Machine-learning estimates, not calculations

crystal & case & method & remark & result \\
\hline
monoclinic HfO2 & 1NN complex of a single S atom replacing O with interstitial Cr & ML-estimated HSE06 & shallow levels aren't counted & distance of the +7/+5 level below the conduction band 4.8 eV \\
θ-Al2O3 & Si on Al's site next to interstitial N & ML-predicted HSE06 & - & binding energy for Si_Al(+1) + N_i(+1) → Si_Al–N_i(+2) -0.58 eV \\
3C-SiC & Al on Si's site next to Te on Si's site & ML-estimated HSE06 & - & binding energy evaluated at the valence band's top 0.61 eV \\
wurtzite GaN & single Ge atom replacing Ga paired with a single W atom replacing Ga at nearest-neighbour distance & estimated HSE06 & - & energy released by the reaction Ge_Ga(+1) + W_Ga(+1) → Ge_Ga–W_Ga(+2) -0.4 eV \\